Estimates for ideal, clean interfaces

FeNi3(110) on a TaB2(10-11) substrate / ML-estimated r2SCAN+rVV10 / work of separation per unit area 3.77 J m⁻²
SrN6(001) on a CeO2(111) substrate / ML-estimated r2SCAN+rVV10 / work of separation per unit area 0.59 J m⁻²
hexagonal Co(10-11) on a ZrRu(111) substrate / ML-estimated r2SCAN+rVV10 / work of separation per unit area 4 J m⁻²
Ti2GaN(0001) on a LaRh2(111) substrate / ML-estimated r2SCAN+rVV10 / work of separation per unit area 3.19 J m⁻²
Fm-3m Pb(111) on P63/mmc Co(10-11) / ML-estimated r2SCAN+rVV10 / work of separation per unit area 2.45 J m⁻²
Ga2AsP(001) [zincblende (100)] on a GaAs(100) substrate / ML-estimated r2SCAN+rVV10 / work of separation per unit area 2.77 J m⁻²
Mo2GaC(10-12) on a CaMg2N2(0001) substrate / ML-estimated r2SCAN+rVV10 (remark: this method failed a lab check: work of separation) / work of separation per unit area 2.18 J m⁻²
Cmcm Fe3Al2Si4(001) on Imma BaAg2(112) / ML-estimated r2SCAN+rVV10 / work of separation per unit area 2.13 J m⁻²
Al(110) on a TaSe3(10-2) substrate / ML-estimated r2SCAN+rVV10 / work of separation per unit area 0.96 J m⁻²
SrHg(100) on a hexagonal NbN(10-11) substrate / ML-estimated r2SCAN+rVV10 / work of separation per unit area 2.18 J m⁻²
NiS(11-20) on a SrGeO3(11-1) substrate / ML-estimated r2SCAN+rVV10 (remark: this method failed a lab check: work of separation) / work of separation per unit area 0.51 J m⁻²
CuAu(101)/LiTaO3(10−10) (lithium niobate type) / ML-estimated r2SCAN+rVV10 (remark: this method failed a lab check: a work of adhesion's change between two substrates) / interface separation energy 0.79 J m⁻²
Pm-3m TiRe(110) on Fd-3m TiW(100) [bcc (100)] / ML-estimated r2SCAN+rVV10 / work of separation per unit area 4.82 J m⁻²
I4/mcm Mo5Si3(110) on C2/m ZnV2O6(10-1) / ML-estimated r2SCAN+rVV10 (remark: this method failed a lab check: work of separation) / work of separation per unit area 2.04 J m⁻²
Pt(001)/Al-terminated Ti2AlC(0001) (211 MAX type) / ML-estimated r2SCAN+rVV10 (remark: this method has passed no lab check, and failed one on pairs that react) / interface separation energy 5.72 J m⁻²
RbGeI3(110) on a TiNiSn(110) substrate / ML-estimated r2SCAN+rVV10 / work of separation per unit area 1.37 J m⁻²